Estimates, from a fitted model

# ML-estimated fundamental gap [eV]; ML-estimated enthalpy of formation [eV/atom]; ML-estimated high-frequency dielectric constant; ML-estimated bulk modulus B [GPa]; ML-estimated volume per atom [Å³]
mercury zinc sulfide (Hg0.2Zn0.8S): 2.5 -0.85 5.6 72 20.8
InP0.06Sb0.94: 0.18 -0.16 15.0 48.6 33.5
RbVSe3: 0.9 -0.94 6.3 18.4 28.1
cesium magnesium tin sulfide (Cs2Mg3Sn2S8): 3.0 -1.25 4.08 24.5 27.8
HFe3(BrO2)2: 2.0 -1.30 4.78 42.6 15.50
lutetium praseodymium vanadium oxide (Lu0.6Pr0.4VO4): 3.4 -3.13 3.98 125 13.70
Si4Ag12Se3O17: 2.4 -1.23 4.03 73 13.91
Er2(WO4)3: 3.9 -2.75 3.81 73 14.29
Sc0.09NaY2.91SiS7: 2.9 -1.90 5.8 69 20.2
samarium cobalt manganese oxide (SmCo0.95Mn0.05O2.982) (Pnma, orthorhombic): 1.1 -2.62 6.1 184 10.67
BaYAgS2.4Te0.6: 2.2 -1.80 6.3 53 25.3
ScSb2NO5: 3.2 -1.87 4.00 52 15.32
Cs0.25K0.75SbS6: 2.3 -0.48 5.2 15.6 26.7
AgAl0.88Ga0.12Te2: 2.1 -0.42 7.2 43.4 29.6
mercury samarium selenide (HgSm2Se4): 1.4 -1.57 7.5 60 27.9
ScSmGeSe4 (P212121, orthorhombic): 1.1 -1.49 9.6 57 24.4